Surrogate-model predictions

With estimated r²SCAN+rVV10, we obtain for TiO₂(101) (I4₁/amd) on top of Sb₂TeSe₂(0001) (R3m) an interface separation energy of 0.31 J/m².
With estimated r²SCAN+rVV10, we obtain for AlGaAs₂(001) (P4̄m2) [zincblende (100)] on top of HfO₂(001) (P4₂/nmc) an interface separation energy of 0.49 J/m².
With estimated r²SCAN+rVV10, we obtain for Si₃Ge(110) (P4̄m2) [diamond structure (100)] on top of CaZrO₃(100) (Pnma) an interface separation energy of 1.32 J/m².
With estimated r²SCAN+rVV10, we obtain for MgS(100) (Fm3̄m) on top of InP(100) (F4̄3m) an interface separation energy of 0.45 J/m².
Calculations on Ni(001) on C-ended W2C(110) (ζ-Fe2N structure) with estimated r²SCAN+rVV10 (remark: this method has passed no lab check, and failed one on pairs that react) yield a work of interfacial separation per unit area of 3.78 J/m².
With estimated r²SCAN+rVV10, we obtain for TaN(112̄0) (P6̄2m) on top of TaIr₃(110) (Pm3̄m) an interface separation energy of 3.36 J/m².
Calculations on Fm-3m NdSe(100) on P63/mmc Hf2S(0001) with estimated r²SCAN+rVV10 yield an interface separation energy of 2.08 J/m².
With estimated r²SCAN+rVV10, we obtain for NdCd(110) (Pm3̄m) on top of Nb₃Au(100) (Pm3̄n) an interface separation energy of 2.8 J/m².
Calculations on ZrRh₃(100) (Pm3̄m) on top of PdS₂(001) (Pbca) with estimated r²SCAN+rVV10 (remark: this method failed a lab check: work of separation) yield an interface separation energy of 2.45 J/m².
Calculations on Fm-3m La(100) on P4/mmm PdHg(110) with estimated r²SCAN+rVV10 yield an interface separation energy of 2.41 J/m².
With estimated r²SCAN+rVV10, we obtain for Cmcm Pd3Te2(110) on P-421m BaS3(100) (remark: this method failed a lab check: work of separation) an interface separation energy of 0.9 J/m².
With estimated r²SCAN+rVV10, we obtain for CaS(100) (Fm3̄m) on top of Ag₂SiS₃(001) (P2₁/c) an interface separation energy of 0.52 J/m².